Formula; Space group; System; Functional; Remark; Result
SrHg (110) (Pm-3m) grown on SrTiO3 (110) (Pm-3m); -; -; ML-r²SCAN+rVV10; this method failed a lab check; work of separation 1.6 J/m²
Mg4SiS6; Cc; temperature: 300; ML-r²SCAN+rVV10; -; mean lattice thermal conductivity with one isotope of each element at 300 K by the Boltzmann equation in r2SCAN 1.2 W/(m K)
amorphous Fe72Si28 oxide; -; -; ML-r²SCAN with HSE06's shift; "a learned potential made the glass; this method failed a lab check"; estimated Tauc gap 4.1 eV
LaPtVZr2; P21/m; -; ML-r2SCAN; -; plasma frequency 2.1 eV
amorphous As18Ge22Te60; -; -; ML-r²SCAN+rVV10; a learned potential made the glass; density 5.3 g/cm³
yttrium iron copper nitride YFe2CuN; Cmcm; (112) face; ML-r2SCAN; -; adsorption energy of NH3 by r2SCAN -1.1 eV
Sr2Sc2Ge2O; I4/mmm; -; ML-r2SCAN; -; estimated band gap 0.0 eV
RaCaCd2O2S2; P3m1; -; ML-r2SCAN; -; mean electron effective mass 0.27 electron masses